ML-r²SCAN+rVV10 predicts that non-crystalline La2O3-Al2O3-TiO2 (molar ratio 50.8:18.6:30.5) (remark: a learned potential made the glass) has a formation energy of -3.59 eV/atom.